Machine-learning estimates, not calculations

formula	method	remark	work of separation W_sep [J m-2]
Cmcm YSi(010) on P63/mcm Ti5Si3(10-10)	ML-predicted r²SCAN+rVV10	-	2.74
film of pyrochlore Bi₂Ru₂O₇(111) on trigonal Ge₂As₂Te₅(0001)	ML-predicted r²SCAN+rVV10	this method failed a lab check: work of separation	0.71
Os(0001) deposited on MgB-ended aluminium diboride-type MgB₂(10−14)	ML-predicted r²SCAN+rVV10	this method has passed no lab check, and failed one on pairs that react	3.43
film of tetragonal RbN₃(100) on β-Zr₂N₂S(0001)	ML-predicted r²SCAN+rVV10	-	0.53
film of cubic KZnF₃(100) on cubic BaO(100)	ML-predicted r²SCAN+rVV10	-	1.95
film of body-centered tetragonal In(001) on M'-GdTaO₄(001)	ML-predicted r²SCAN+rVV10	this method failed a lab check: work of separation	0.46
La(001) deposited on rock salt-type NbC(110)	ML-predicted r²SCAN+rVV10	this method has passed no lab check, and failed one on pairs that react	3.51
film of scheelite CaWO₄(001) on orthorhombic Rh₂O₃(100)	ML-predicted r²SCAN+rVV10	-	1.96
film of γ′-Cu₃Al(100) on D03 LaMg₃(110)	ML-predicted r²SCAN+rVV10	-	2.28
film of cubic RhSi(110) on cubic SrMg(110)	ML-predicted r²SCAN+rVV10	-	2.29
film of orthorhombic Ba₂ZnSb₂(010) on tetragonal Zr₃GeO₈(001)	ML-predicted r²SCAN+rVV10	-	0.75
Hf(0001) deposited on orthorhombic perovskite-type CaTiO₃(100)	ML-predicted r²SCAN+rVV10	this method failed a lab check: a work of adhesion's change between two substrates	2.59
P-3m1 Co2AlSi2(0001) on Fd-3m HfW2(111)	ML-predicted r²SCAN+rVV10	-	4.56
Fd-3m Si(110) on Pnma GdGaO3(100)	ML-predicted r²SCAN+rVV10	-	1.99
P21/m MoTe2(001) on P63mc CdS(10-10)	ML-predicted r²SCAN+rVV10	this method failed a lab check: work of separation	0.28
film of trigonal Ti₃O(10-10) on monoclinic Te₂O₅(001)	ML-predicted r²SCAN+rVV10	this method failed a lab check: work of separation	6.2
Pm-3m TmIn3(111) on R-3 ScCl3(0001)	ML-predicted r²SCAN+rVV10	this method failed a lab check: work of separation	0.39
film of tetragonal Ba₂PbO₄(001) on monoclinic MnPS₃(001)	ML-predicted r²SCAN+rVV10	-	0.38
film of tetragonal Cu₂CdGeSe₄(001) on chalcopyrite MgGeAs₂(100)	ML-predicted r²SCAN+rVV10	-	1.1
film of B2 HoRh(110) on rhombohedral Ni₃C(01-12)	ML-predicted r²SCAN+rVV10	-	3.58
film of hexagonal Co(0001) on orthorhombic Ti₉Se₂(010)	ML-predicted r²SCAN+rVV10	-	3.21
film of trigonal CaZn₂P₂(0001) on rhombohedral Ba₃Nb₂O₈(0001)	ML-predicted r²SCAN+rVV10	-	0.46
film of L12 Ni₃Si(100) on hexagonal V₂AlC(0001)	ML-predicted r²SCAN+rVV10	-	5.95
film of γ-AgI(110) on cubic RuSi(110)	ML-predicted r²SCAN+rVV10	-	1.19
film of cubic Cu₃TaS₄(110) on cubic LuNiSb(110)	ML-predicted r²SCAN+rVV10	-	1.42
film of fcc Cu(110) on tetragonal TiAl₃(001)	ML-predicted r²SCAN+rVV10	-	3.28
Pt₃Sn(111) deposited on GeO₂(0001) (quartz type)	ML-predicted r²SCAN+rVV10	this method failed a lab check: a work of adhesion's change between two substrates	0.5
film of tetragonal LaCuOS(102) on cubic RbCl(110)	ML-predicted r²SCAN+rVV10	-	0.47
film of CsCl-type TbZn(110) on orthorhombic Nb₃B₄(101)	ML-predicted r²SCAN+rVV10	-	3.45
P21/c TlAsS2(001) on P-3m1 MgBe2N2(10-11)	ML-predicted r²SCAN+rVV10	-	0.49
film of AlB2-type YSi₂(10-10) on hexagonal NiSb(10-11)	ML-predicted r²SCAN+rVV10	-	2.66
film of cubic LaRu₂(111) on palmierite-type Sr₃V₂O₈(0001)	ML-predicted r²SCAN+rVV10	this method failed a lab check: work of separation	1.71